Estimates for ideal, clean interfaces

With ML-predicted r2SCAN+rVV10, we obtain for P63/mmc NiSb(10-10) on Fm-3m CoSi2(110) a work of separation of 1.79 J/m². Calculations on Pm-3m YbIn(110) on an I4/mmm WSi2(101) substrate with ML-predicted r2SCAN+rVV10 yield a work of separation of 2.39 J/m². With ML-predicted r2SCAN+rVV10, we obtain for P63/mmc NiSb(10-10) on I-42d AgGaS2(110) (remark: this method failed a lab check: work of separation) a work of separation of 0.84 J/m². Calculations on Pnma NiGe(001) on an I4/mmm SrGa4(103) substrate with ML-predicted r2SCAN+rVV10 yield a work of separation of 1.76 J/m². With ML-predicted r2SCAN+rVV10, we obtain for P-3m1 Sb2Te(0001) on an I4/mmm Ca4As2O(001) substrate (remark: this method failed a lab check: work of separation) a work of separation of 0.45 J/m². Calculations on P4/mmm FeNi(001) on a Cmcm InVO4(011) substrate with ML-predicted r2SCAN+rVV10 (remark: this method failed a lab check: work of separation) yield a work of separation of 1.94 J/m². With ML-predicted r2SCAN+rVV10, we obtain for Pm-3m SrMg(110) on a P-43m Cu3TaSe4(110) substrate (remark: this method failed a lab check: work of separation) a work of separation of 1.48 J/m². With ML-predicted r2SCAN+rVV10, we obtain for P-3m1 TiTe2(0001) on an I-4 Zr3Te(101) substrate a work of separation of 1.22 J/m². Calculations on Fm-3m Ag(111) on a P-4m2 InGaP2(100) [zincblende (110)] substrate with ML-predicted r2SCAN+rVV10 (remark: this method failed a lab check: work of separation) yield a work of separation of 1.22 J/m². With ML-predicted r2SCAN+rVV10, we obtain for Fm-3m CoSi2(111) on a R-3m RbLaSe2(0001) substrate (remark: this method failed a lab check: work of separation) a work of separation of 0.41 J/m². With ML-predicted r2SCAN+rVV10, we obtain for P6_222 NbGe2(0001) on a C2/m In2Ge2O7(010) substrate (remark: this method failed a lab check: work of separation) a work of separation of 1.83 J/m². With ML-predicted r2SCAN+rVV10, we obtain for Immm Na2PtO2(001) on a P6_3mc ZnS(10-10) substrate a work of separation of 0.54 J/m². With ML-predicted r2SCAN+rVV10, we obtain for Fm-3m Rh(111) on an I4/mmm HfH2(112) substrate a work of separation of 3.79 J/m². Calculations on Pm-3m Ni3Si(111) on an Im-3m Fe(111) substrate with ML-predicted r2SCAN+rVV10 yield a work of separation of 4.01 J/m². Calculations on Fm-3m Co2MnAl(110) on Fm-3m TbTe(100) with ML-predicted r2SCAN+rVV10 yield a work of separation of 1.82 J/m². With ML-predicted r2SCAN+rVV10, we obtain for C2/m TiO(201) on a Pm-3m BaSnO3(110) substrate (remark: this method failed a lab check: work of separation) a work of separation of 3.32 J/m². Calculations on C2/m NbAs2(20-1) on a P-1 HfZrO4(101) [baddeleyite (-101)] substrate with ML-predicted r2SCAN+rVV10 (remark: this method failed a lab check: work of separation) yield a work of separation of 1.28 J/m². Calculations on Cmcm ZrSi2(001) on C2/m Hf2Te(001) with ML-predicted r2SCAN+rVV10 yield a work of separation of 1.92 J/m². With ML-predicted r2SCAN+rVV10, we obtain for P6_3/mmc Os(10-11) on a Pm-3m CuAu3(111) substrate a work of separation of 3.91 J/m². With ML-predicted r2SCAN+rVV10, we obtain for Pnma Co2Si(001) on a Fm-3m Rh(110) substrate a work of separation of 5.33 J/m². Calculations on R-3m PtCoO2(0001) on P6/mmm NbB2(0001) with ML-predicted r2SCAN+rVV10 yield a work of separation of 7.21 J/m². With ML-predicted r2SCAN+rVV10, we obtain for Fd-3m LaMg2(111) on a P6_3mc AlN(0001)A substrate (remark: this method failed a lab check: work of separation) a work of separation of 3.63 J/m². Calculations on Pnma HfSi(110) on a P6_3/mmc Re(10-11) substrate with ML-predicted r2SCAN+rVV10 yield a work of separation of 4.46 J/m². Calculations on Im-3m Na(110) on a R3m KBrO3(11-20) substrate with ML-predicted r2SCAN+rVV10 (remark: this method failed a lab check: work of separation) yield a work of separation of 0.86 J/m². Calculations on P4_2/nmc Nb4O5(201) on a P6_3/mmc Pr(0001) substrate with ML-predicted r2SCAN+rVV10 yield a work of separation of 2.21 J/m². With ML-predicted r2SCAN+rVV10, we obtain for I-42d CuAlTe2(110) on Pbca ZnSb(010) a work of separation of 0.57 J/m². With ML-predicted r2SCAN+rVV10, we obtain for P63/mmc Sr(10-11) on I-42d CuGaSe2(101) (remark: this method failed a lab check: work of separation) a work of separation of 1.86 J/m². With ML-predicted r2SCAN+rVV10, we obtain for P6_3/mmc Nd(0001) on an I4_1md NbP(101) substrate a work of separation of 3.42 J/m². Calculations on Cmcm SrSn(010) on a P4bm Ba2TiSi2O8(100) substrate with ML-predicted r2SCAN+rVV10 (remark: this method failed a lab check: work of separation) yield a work of separation of 0.8 J/m². Calculations on Pnma SrCaSn(100) on a Pnma SrCaGe(001) substrate with ML-predicted r2SCAN+rVV10 yield a work of separation of 0.81 J/m². Calculations on P6_3/mmc Ti2AlN(0001) on a P-3m1 CaCd2As2(10-11) substrate with ML-predicted r2SCAN+rVV10 (remark: this method failed a lab check: work of separation) yield a work of separation of 2.59 J/m². With ML-predicted r2SCAN+rVV10, we obtain for Pm-3m SrMg(110) on a Fd-3m PrMg2(110) substrate a work of separation of 1.4 J/m².